Estimated by a model fitted to DFT

monoclinic HfO2 (P21/c), complex of Sc replacing a Hf atom and a Si_Hf substitution
functional: estimated HSE06
remark: shallow levels aren't counted
E(+1/0) − E_VBM: 0.5 eV

Al2O3 (C2/m), migration of interstitial W, θ-phase, charge +6
functional: estimated r2SCAN
kinetic barrier to long-range diffusion: 2.72 eV

α-quartz SiO2, I(O) diffusing via V(O) [+1]
functional: ML-r2SCAN
long-range migration barrier: 4.69 eV

3C-SiC (F-43m), Au_Si-Cu_i complex
functional: estimated HSE06
binding energy of the pair in charge state +1: 0.69 eV

alpha-GaN, substitutional W on the Ga sublattice paired with an extra, interstitial N atom
functional: ML-predicted HSE06
binding energy associated with W_Ga(+2) + N_i(+1) → W_Ga–N_i(+3): -0.06 eV